# Approximate values from a learned model for real and hypothetical materials (not calculations)

With ML-HSE06 hybrid DFT, we obtain for La_{Hg} in Mg2HgSe3 (Cc, no. 9) (remark: further charges may be stable) a (+/0) CTL above the VBM of 2.20 eV.
With ML-HSE06 hybrid DFT, we obtain for F_{Se} in Li8N2Se (I4_1md, no. 109) (remark: further charges may be stable) a (+/0) CTL above the VBM of 1.76 eV.
Calculations on Se_{P} in SrCaP2 (P-62m, no. 189) with ML-HSE06 hybrid DFT (remark: further charges may be stable) yield a (+/0) CTL above the VBM of 0.21 eV.
Calculations on a vanadium substitutional on Cu in Cu2CdGeTe2Se2 (C2, no. 5) with ML-HSE06 hybrid DFT (remark: further charges may be stable) yield a (+/0) CTL above the VBM of 0.74 eV.